Surrogate-model predictions

Calculations on the chromium–hydrogen complex (Cr_{i}–H_{i}) in ordered Hf0.5Zr0.5O2 (Pc, no. 7) (atomically ordered alloy) with ML-estimated HSE06 (remark: shallow levels aren't counted) yield a (+/0) level relative to the valence band maximum of 3.81 eV.
With ML-predicted HSE06, we obtain for As on Sb's site next to N on Sb's site in zinc-blende GaSb (F-43m) a binding energy (> 0 is attractive) for neutral defects of -0.06 eV.
Calculations on the gallium–potassium complex (Ga_{B}–K_{i}) in h-boron nitride (P63/mmc, no. 194) with surrogate HSE06 yield a binding energy (> 0 is attractive) for Ga_{B}× + K_{i}• → (Ga_{B}–K_{i})• of 0.51 eV.
With ML-HSE06, we obtain for the rhenium–hydrogen complex (Re_{Si}–H_{i}) in quartz (silicon dioxide) (P3221, no. 154) a binding energy (> 0 is attractive) for Re_{Si}•• + H_{i}• → (Re_{Si}–H_{i})••• of -1.51 eV.
With ML-estimated HSE06, we obtain for H on Ge's site next to N on Si's site in zinc-blende SiGe (F-43m) (an ordered alloy) a binding energy (> 0 is attractive) for H_{Ge}′ + N_{Si}• → (H_{Ge}–N_{Si})× of 0.84 eV.
With ML-estimated HSE06, we obtain for the tantalum–chromium complex (Ta_{In}–Cr_{i}) in IGZO (P2/m, no. 10) (atomically ordered alloy) (remark: shallow levels aren't counted) a (4+/3+) level relative to the valence band maximum of 1.45 eV.
With ML-HSE06, we obtain for the arsenic–carbon complex (As_{Zn}–C_{i}) in zincite (zinc(II) oxide) (remark: shallow levels aren't counted) a (3+/2+) level relative to the valence band maximum of 0.98 eV.
With estimated r2SCAN, we obtain for diffusion of silicon-site manganese via silicon vacancies in 4H-silicon carbide (P63mc, no. 186) (charge state +1) a migration barrier of 5.31 eV.
Calculations on the iron–hydrogen complex (Fe_{Si}–H_{i}) in β-silicon nitride with estimated HSE06 yield a binding energy (> 0 is attractive) for EF at the VBM of -0.05 eV.
With ML-r2SCAN, we obtain for diffusion of interstitial chromium in rutile germanium oxide (P42/mnm, no. 136) (charge state +2) a migration barrier of 0.9 eV.
With ML-predicted HSE06, we obtain for the copper–lanthanum complex (Cu_{Mo}–La_{Mo}) in 2H-molybdenum(IV) sulfide (P63/mmc, no. 194) a binding energy (> 0 is attractive) for EF at midgap of 0.61 eV.
Calculations on diffusion of interstitial phosphorus in zinc-blende ZnTe (F-43m, no. 216) (charge state -1) with estimated r2SCAN yield a migration barrier of 0.62 eV.
Calculations on C migration by the interstitial mechanism in Si2N2O (Cmc21) (orthorhombic, charge 0) with estimated r2SCAN yield a migration barrier of 1.95 eV.
Calculations on the tantalum–titanium complex (Ta_{Hf}–Ti_{Hf}) in ferroelectric orthorhombic hafnium dioxide with surrogate HSE06 (remark: shallow levels aren't counted) yield a (2-/3-) level relative to the valence band maximum of 5.43 eV.
Calculations on Na on In's site next to interstitial vanadium (V, which isn't a vacancy) in bixbyite In2O3 (Ia-3) with surrogate HSE06 (remark: shallow levels aren't counted) yield a (2+/+) level relative to the valence band maximum of 0.28 eV.
Calculations on the carbon–lutetium complex (C_{Al}–Lu_{Al}) in sapphire (aluminium oxide) with surrogate HSE06 (remark: shallow levels aren't counted) yield a (+/0) level relative to the valence band maximum of 4.66 eV.
With ML-HSE06, we obtain for the rhenium–silicon complex (Re_{Si}–Si_{Hf}) in hafnium orthosilicate (I41/amd, no. 141) a binding energy (> 0 is attractive) for Re_{Si}× + Si_{Hf}′ → (Re_{Si}–Si_{Hf})′ of 1.69 eV.
With surrogate r2SCAN, we obtain for diffusion of silicon-site hafnium via silicon vacancies in diamond-cubic silicon (Fd-3m, no. 227) (charge state +1) a migration barrier of 2.35 eV.
With surrogate HSE06, we obtain for the copper–fluorine complex (Cu_{i}–F_{i}) in cubic scandium(III) oxide (remark: shallow levels aren't counted) a (+/0) level relative to the valence band maximum of 2.63 eV.
With estimated HSE06, we obtain for the molybdenum–zinc complex (Mo_{Ga}–Zn_{Ga}) in beta-gallia (C2/m, no. 12) a binding energy (> 0 is attractive) for Mo_{Ga}• + Zn_{Ga}′ → (Mo_{Ga}–Zn_{Ga})× of 0.51 eV.
With surrogate HSE06, we obtain for the hafnium–carbon complex (Hf_{Al}–C_{i}) in rhombohedral lanthanum aluminum oxide a binding energy (> 0 is attractive) for neutral defects of 2.15 eV.
Calculations on P migration by the interstitial mechanism in Y2O3 (Ia-3) (bixbyite, charge -1) with ML-r2SCAN yield a migration barrier of 1.34 eV.
Calculations on interstitial Ni next to interstitial vanadium (V, which isn't a vacancy) in monoclinic ZrO2 (P21/c) with ML-HSE06 (remark: shallow levels aren't counted) yield a (2+/+) level's depth below the conduction band minimum of 2.18 eV.
With surrogate HSE06, we obtain for the arsenic–manganese complex (As_{In}–Mn_{i}) in zinc-blende indium(III) phosphide (F-43m, no. 216) (remark: shallow levels aren't counted) a (2+/+) level relative to the valence band maximum of 0.38 eV.